Task: estimate the ML model of the study of adsorption in HSE06 (starting from r2SCAN+rVV10's structures) result for the (101̄2) face of hexagonal SrSn₃O₄ (P6̄2c, no. 190).
Answer: H adsorption energy (HSE06) -0.04 eV

Q: What does ML-RPBE give for the (110) face of orthorhombic CePd₂Sn₄ (Cmcm, no. 63)?
A: The RPBE ΔE_ads(*H) is 0.05 eV.

Task: estimate the ML-r²SCAN result for the (0001) surface of Nb6P7 (R-3m).
Answer: adsorption energy E_ads of H at the r2SCAN level -0.44 eV

Task: estimate the ML model of the study of adsorption in HSE06 (starting from r2SCAN's structures) result for the (101) surface of Hf4NbN5 (I4/m).
Answer: O adsorption energy (HSE06) -2.01 eV

Q: What does ML-RPBE give for the (105) face of tetragonal ZrTiCo₂ (P4/mmm, no. 123)?
A: The RPBE ΔE_ads(*H) is -0.74 eV.

Q: What does an ML model of the study of adsorption in HSE06 (starting from r2SCAN's structures) give for the (110) face of tetragonal ScGeNbO₆ (I4/mmm, no. 139)?
A: The ΔE_ads(OH) at the HSE06 level is 1.84 eV.

Task: estimate the ML-r²SCAN result for the (102) face of monoclinic La₂Sc₃Si₄ (P2₁/c, no. 14).
Answer: adsorption energy E_ads of F at the r2SCAN level -3.16 eV

Q: What does ML-RPBE give for the (110) surface of CaAu4Ga2 (I4/mmm)?
A: The RPBE ΔE_ads(*H) is 0.16 eV.

Task: estimate the ML model of the study of adsorption in HSE06+D4 (starting from r2SCAN's structures) result for the (001) face of tetragonal LiMg₆ScO₈ (P4/mmm, no. 123).
Answer: oxygen adsorption energy E_ads at the HSE06-D4 level 2.76 eV

Task: estimate the ML model of the study of adsorption in HSE06 (starting from r2SCAN+rVV10's structures) result for the (151) face of orthorhombic Bi₂Pt (Cmcm, no. 63).
Answer: C adsorption energy (HSE06) 4.36 eV

Task: estimate the ML model of the study of adsorption in HSE06 (starting from r2SCAN's structures) result for the (110) face of tetragonal Ga₃Cu₃H₁₂Ru₄O₃ (P4/nmm, no. 129).
Answer: H adsorption energy (HSE06) -0.51 eV

Q: What does ML-RPBE give for the (111) face of face-centered cubic platinum?
A: The RPBE ΔE_ads(*H) is -0.32 eV.

Task: estimate the ML-RPBE result for the (331) surface of TiRuRhSn (F-43m).
Answer: RPBE ΔE_ads(*H) -0.52 eV

Task: estimate the ML-RPBE result for the (100) surface of Ca3Pd2Ge7 (Cmmm).
Answer: RPBE adsorption energy of OH -0.98 eV

Q: What does ML-RPBE give for the (331) surface of LiMgRhSn (F-43m)?
A: The RPBE ΔE_ads(*H) is -0.36 eV.

Task: estimate the ML model of the study of adsorption in HSE06+D4 (starting from r2SCAN's structures) result for the (001) face of orthorhombic nickel(II) metavanadate (Pnma, no. 62).
Answer: hydrogen adsorption energy E_ads at the HSE06-D4 level -0.90 eV

Q: What does ML-r²SCAN give for the (01-15) surface of Dy3Se2 (R-3m)?
A: The adsorption energy E_ads of F at the r2SCAN level is -3.41 eV.

Q: What does ML-RPBE give for the (012) face of monoclinic SrAsP₄ (P2₁/m, no. 11)?
A: The RPBE ΔE_ads(*O) is -0.47 eV.

Q: What does ML-r²SCAN give for the (110) face of orthorhombic Li₄Pt₃Zn₂ (Cccm, no. 66)?
A: The adsorption energy E_ads of Cl at the r2SCAN level is -2.21 eV.

Task: estimate the ML model of the study of adsorption in HSE06+D4 (starting from r2SCAN's structures) result for the (100) face of orthorhombic Y₆IrGa₅ (Cmmm, no. 65).
Answer: adsorption energy E_ads of CO calculated using HSE06 with the D4 dispersion correction -2.39 eV

Task: estimate the ML model of the study of adsorption in HSE06+D4 (starting from r2SCAN's structures) result for the (101̄0) face of hexagonal V₄Ge₂C (P6̄2m, no. 189).
Answer: hydrogen adsorption energy E_ads at the HSE06-D4 level -0.91 eV

Q: What does an ML model of the study of adsorption in HSE06 (starting from r2SCAN's structures) give for the (201) face of monoclinic BaSnNbN₃ (Cc, no. 9)?
A: The O adsorption energy (HSE06) is 0.00 eV.

Q: What does ML-r²SCAN give for the (0001) face of hexagonal PrNb₄S₈ (P6₃/mmc, no. 194)?
A: The adsorption energy E_ads of O at the r2SCAN level is 0.01 eV.

Task: estimate the ML-RPBE result for the (101̄4) face of rhombohedral SrBr₃ (R3̄c, no. 167).
Answer: RPBE ΔE_ads(*Cl) 0.52 eV